At the ML-r²SCAN with hybrid band edges level, the amorphous Tm₀.₇Al₀.₃O₁.₅/4H-SiC interface (remark: a learned potential made the glass; this method failed a lab check; 4f levels left out) shows a CBO (Tm₀.₇Al₀.₃O₁.₅ relative to 4H-SiC) of 0.5 eV.

According to ML-r²SCAN+rVV10 with HSE06 band edges, orthorhombic LaYO₃(001)/hexagonal AcBr₃(101̄0) has a valence band step from AcBr₃ to LaYO₃ of 0.5 eV.